## CaRuF6 (No. 2)
ML-r2SCAN and HSE06 results
optical permittivity ε_opt: 2.28

## ordered Sn0.75Ge0.25WO4 (No. 146)
ML-PBEsol+U results
optical permittivity ε_opt: 4.15

## B2O2(O2) (No. 12)
ML-hybrid DFT (HSE06) results
optical permittivity ε_opt: 2.28

## Mg2Co3O8 (No. 186)
ML-hybrid DFT (HSE06) results
optical permittivity ε_opt: 6.32

## InGaO3 (P63/mmc)
ML-DFT (r2SCAN) results
optical permittivity ε_opt: 4.07

## Ag3NbO4 (No. 121)
ML-hybrid DFT (HSE06) results
optical permittivity ε_opt: 4.03

## BiAsS3 (No. 62)
ML-DFT (r2SCAN) results
electronic dielectric permittivity ε_el (r2SCAN meta-GGA): 11.8

## TlIn5Po2(BO3)8 (No. 148)
ML-DFT (r2SCAN) results
electronic dielectric permittivity ε_el (r2SCAN meta-GGA): 3.85

## MgZnO2 (P-4m2)
ML-DFT (r2SCAN) results
optical permittivity ε_opt: 3.45

## TlF (No. 63)
ML-hybrid DFT (HSE06) results
optical permittivity ε_opt: 4.29

## Th7Cu4SeS15 (No. 2)
ML-hybrid DFT (HSE06) results
optical permittivity ε_opt: 7.37

## La2ZnO4 (No. 12)
ML-hybrid DFT (HSE06) results
optical permittivity ε_opt: 3.67

## InBSe3 (No. 9)
ML-HSE06, on the structure from r2SCAN+rVV10 results
optical dielectric constant ε_∞ calculated with HSE06: 6.70

## Cu2CdSiTe2S2 (No. 5)
ML-r2SCAN and r2SCAN+rVV10 results
optical permittivity ε_opt: 8.7

## In4GeAsSe7 (No. 42)
ML-r2SCANh results
optical permittivity ε_opt: 7.31

## AgScGeS3 (No. 206)
ML-DFT (r2SCAN) results
electronic dielectric permittivity ε_el (r2SCAN meta-GGA): 10.1